{"compound": "Ca2Bi2O2Te3", "space_group": "C2/m", "method": "ML-HSE06", "estimated E_gap [eV]": 1.14}
{"compound": "tetragonal Be7HgTe4O4", "space_group": "P-4m2", "method": "ML-HSE06", "estimated E_gap [eV]": 1.55}
{"compound": "C11H12O5N2", "space_group": "P1", "method": "ML-HSE06", "estimated E_gap [eV]": 3.83}
{"compound": "tetragonal CsLiWSe4", "space_group": "I-4", "method": "ML-HSE06", "estimated E_gap [eV]": 2.10}
{"compound": "orthorhombic C6H5BrN2O2", "space_group": "Pna21", "method": "ML-HSE06", "estimated E_gap [eV]": 3.24}
{"compound": "Li4HfS4", "space_group": "I-42m", "method": "ML-HSE06", "estimated E_gap [eV]": 4.40}
{"compound": "rhombohedral AlTa3(PO4)6", "space_group": "R3", "method": "ML-HSEsol", "estimated E_gap [eV]": 5.40}
{"compound": "tetragonal ordered Hf0.875Ti0.125O2", "space_group": "I-4m2", "method": "ML-DD-r2SCANH with spin-orbit coupling", "estimated E_gap [eV]": 5.89}
{"compound": "Nd2Rh3Al9", "space_group": "Cmcm", "method": "ML-HSE06", "remark": "4f levels left out", "estimated E_gap [eV]": 0.00}
{"compound": "HgTiO3", "space_group": "P-4c2", "method": "ML-HSE06", "estimated E_gap [eV]": 2.82}
{"compound": "tetragonal SrCa3SnS5", "space_group": "I4", "method": "ML-HSE06 with spin-orbit coupling", "estimated E_gap [eV]": 2.16}
{"compound": "monoclinic ZnGaSnF6", "space_group": "Cc", "method": "ML-HSE06", "estimated E_gap [eV]": 4.45}
{"compound": "monoclinic Hf17H14AsFN2O2", "space_group": "P21", "method": "ML-HSE06", "estimated E_gap [eV]": 0.00}
{"compound": "ZnRbSe2", "space_group": "R-3m", "method": "ML-HSE06", "estimated E_gap [eV]": 0.87}
{"compound": "PbPdP2O7", "space_group": "P-1", "method": "ML-HSE06", "estimated E_gap [eV]": 3.33}
{"compound": "orthorhombic Cs4K8ReMo2O15", "space_group": "Pbcn", "method": "ML-HSE06", "estimated E_gap [eV]": 1.46}
{"compound": "tetragonal Y7CuAu2S4", "space_group": "P42mc", "method": "ML-HSE06", "estimated E_gap [eV]": 0.00}
{"compound": "monoclinic ordered SrI1.5Br0.5", "space_group": "C2/m", "method": "ML-HSE06", "estimated E_gap [eV]": 4.83}
{"compound": "orthorhombic Cs2Mg3Te4", "space_group": "Ibam", "method": "ML-HSE06", "estimated E_gap [eV]": 3.34}
{"compound": "Pr(NH2SF3)3·2H2O", "space_group": "P-1", "method": "ML-HSE06", "remark": "4f levels left out", "estimated E_gap [eV]": 5.54}
{"compound": "WReOs2", "space_group": "Cmcm", "method": "ML-HSE06", "estimated E_gap [eV]": 0.00}
{"compound": "CuBiO2Br", "space_group": "Pnma", "method": "ML-HSE06+D3", "estimated E_gap [eV]": 2.76}
{"compound": "rhombohedral ordered Cd0.25Zn0.75Se", "space_group": "R-3", "method": "ML-HSE06", "estimated E_gap [eV]": 2.09}
{"compound": "monoclinic Cs3RbSc20Se8S24", "space_group": "C2/c", "method": "ML-HSE06", "estimated E_gap [eV]": 2.28}
{"compound": "monoclinic BiZnO2F", "space_group": "P21/m", "method": "ML-DD-RSH-CAM with spin-orbit coupling", "estimated E_gap [eV]": 5.22}
{"compound": "monoclinic Rb15Zr8ClO24", "space_group": "Cm", "method": "ML-HSE06", "estimated E_gap [eV]": 4.47}
{"compound": "CsHgAlSe3", "space_group": "C2/c", "method": "ML-HSE06", "estimated E_gap [eV]": 2.44}
{"compound": "MnGeO", "space_group": "P4/mmm", "method": "ML-HSE06", "estimated E_gap [eV]": 0.00}
{"compound": "monoclinic C8H13Br2NO4", "space_group": "P21", "method": "ML-HSE06", "estimated E_gap [eV]": 5.28}
{"compound": "MnGe4Se5", "space_group": "I4", "method": "ML-G0W0 with spin-orbit coupling", "estimated E_gap [eV]": 0.86}
{"compound": "W5Se4S6", "space_group": "R3m", "method": "an ML model of an optimally tuned hybrid with spin-orbit coupling", "estimated E_gap [eV]": 1.23}
{"compound": "monoclinic KScP2O7", "space_group": "P21/c", "method": "ML-HSEsol", "estimated E_gap [eV]": 7.08}